Read every value below as a machine-learned estimate of what the stated method would give, not as a calculation or measurement. Some random noise has been added.

Question: For Mn occupying one Si site as a nearest neighbour of a single S interstitial in SiGe (F-43m) (remark: all defects neutral), what is the binding energy in ML-predicted HSE06? Answer: about 1.5 eV.
The ML-predicted HSE06 number for the interstitial-to-cluster binding energy of a vacancy decorated with two C on adjacent substitutional sites in germanium with the Co_i defect attached (remark: all defects neutral) is 3.3 eV.
ML-predicted HSE06 puts the binding energy (cost of moving the two defects far apart, all species neutral) for the nearest-neighbour pair of Ti occupying one Ge site and substitutional Zn in Ge at 0.17 eV.
The ML-predicted HSE06 prediction for the sequential binding energy (energy with which the preformed neutral cluster holds one further neutral interstitial) of the complex formed when the Cu_i defect joins the vacancy-dopant cluster Sb2V in silicon is 3.3 eV.
As for Si containing a single Zr interstitial attached to the P2V complex, the incremental binding energy (separate cluster and interstitial minus the combined complex, all neutral) with ML-predicted HSE06 comes out at 2.5 eV.
Q: What is the ML-predicted HSE06 defect-pair binding energy for a pair of adjacent defects in germanium comprising substitutional Bi on the Ge site and In on the Ge sublattice (remark: all defects neutral)? A: about 0.8 eV.
In the case of the Li interstitial with La on the Ge sublattice as its nearest neighbour in SiGe, ordered as zinc blende (the real alloy is random), the binding energy (neutral pair relative to its separate neutral parts, positive if bound) from ML-predicted HSE06 is 1.9 eV.
In ML-predicted HSE06, the binding energy associated with the Mg-on-Si substitution directly beside substitutional H on the Ge site in SiGe, ordered as zinc blende (the real alloy is random) (remark: all defects neutral) is about 2.2 eV.
Within ML-predicted HSE06, the defect-pair binding energy (all species neutral, positive for attraction) for a single Be atom replacing Si with the S interstitial as its nearest neighbour in SiGe (F-43m) comes to about 1.4 eV.
For a single Zr atom replacing Si next to the Ca-on-Ge substitution in SiGe, ordered as zinc blende (the real alloy is random) (remark: all defects neutral), the binding energy at the ML-predicted HSE06 level of theory is 2.08 eV.
Within ML-predicted HSE06, the defect binding energy (pair and separate parts all uncharged, positive means bound) for a complex of Te on the Si sublattice and the Cu_i defect at nearest-neighbour separation in silicon comes to -0.1 eV.
The ML-predicted HSE06 value of the complex binding energy (sum of the two neutral formation energies minus that of the neutral pair) for one Br atom in place of a host Ge atom directly beside substitutional La on the Si site in SiGe, ordered as zinc blende (the real alloy is random) is 3.61 eV.
For the nearest-neighbour pair of substitutional Fe and La at a site normally held by Si in silicon, the complex binding energy (sum of the two neutral formation energies minus that of the neutral pair) at the ML-predicted HSE06 level of theory is 2.0 eV.
ML-predicted HSE06 | Si (Fd-3m) containing Ta at an interstitial site attached to a monovacancy with four P substituted in its first shell | trap binding energy (last interstitial only, all species neutral, positive if trapped) | about 1.34 eV
The ML-predicted HSE06 data give the binding energy (energy released when two neutral defects form a neutral pair) for a pair of adjacent defects in germanium comprising one C atom in an interstitial position and Pd at a site normally held by Ge as 1.53 eV.
For reference, the ML-predicted HSE06 attachment energy (one extra neutral interstitial joining a neutral cluster, positive if bound) for an interstitial Ni atom added to a cluster of one C substituted next to a vacancy in Si is about 3.6 eV.
For a defect pair in SiGe with an interstitial H atom next to F substituting for Ge, the ML-predicted HSE06 binding energy (energy released when two neutral defects form a neutral pair) is 2.2 eV.
If ML-predicted HSE06 is used for the complex formed when an extra S atom between lattice sites joins the In3V complex in Si, the resulting interstitial trapping energy (energy before capture minus energy after, neutral charge states throughout) is 4.8 eV.
